Approximate values from a learned model (not calculations).

YSi4N4(201) slab (space group C2/m); ML-r²SCAN; surface energy: 1.46 J/m²
Rb2In2Sb2O (space group C2/m), at 300 K; ML-r²SCAN; isotopically pure lattice thermal conductivity: 1.68 W/(m K)
single-layer BiOI/RhTe2; ML-r2SCAN+rVV10 with HSE06 band edges (remark: this method failed a lab check); electron barrier: 0.19 eV
SrCdSiSe4(001) slab (space group P-1), from the bulk band edges; ML-r²SCAN; ionization energy: 4.89 eV
La7Ni16(110) slab (space group I-42m); ML-r²SCAN; surface energy: 1.17 J/m²
Ag3GaI4 (space group Pmma); ML-r2SCAN+rVV10; bulk modulus: 19.0 GPa
Sc3NbRu4(105) slab (space group I4/mmm); ML-r²SCAN; work function: 3.76 eV
Ir4As3Se5 (space group R3); ML-r2SCAN+rVV10; formation energy: -0.46 eV per atom